Within ML-r2SCAN, Mn9Co6Rh20 [I4/mmm] is found to have a states at the Fermi level of 0.8 per eV per atom.
CaAgAuSn2 [I-4m2] was studied in ML-r2SCAN, where its states at the Fermi level equals 0.30 per eV per atom.
Within ML-r2SCAN, Nb2Ni5CuB2 [P4/mbm] is found to have a states at the Fermi level of 0.70 per eV per atom.
Within ML-r2SCAN, Al3VN5 [I4/mcm] is found to have a states at the Fermi level of 0.22 per eV per atom.
TaPb2 [Pnnm] was studied in ML-r2SCAN, where its states at the Fermi level equals 0.55 per eV per atom.
Within ML-r2SCAN, YbTi5N6 [C2/m] is found to have a states at the Fermi level of 0.46 per eV per atom.
La6NIr3S2 [C2/m] was studied in ML-r²SCAN+rVV10, where its states at the Fermi level equals 0.42 per eV per atom.
Within ML-r2SCAN, LaNi3PtCo [P6/mmm] is found to have a states at the Fermi level of 0.8 per eV per atom.